Task: estimate the ML-r2SCAN+rVV10 result for K2NaBiBr6 (No. 225).
Answer: hole effective mass m<sub>p</sub>* 2.12 m_0

Q: What does ML-r2SCAN meta-GGA give for monoclinic CrSbS (#14)?
A: The hole effective mass m<sub>p</sub>* is 0.53 m_0.